Estimates from a network trained on simulations for real and hypothetical materials

| Compound | Space group | Theory | Elastic modulus c33 [GPa] |
|---|---|---|---|
| Mg2ZrS4 | P4122, no. 91 | ML-r²SCAN | 88 |
| Ba2CaCo2Ge2 | Immm, no. 71 | ML-r²SCAN | 42 |
| ZrVO4 | I-4, no. 82 | ML-r²SCAN+U | 253 |
| Ca3Al3Ge2 | Pnma | ML-r²SCAN | 100 |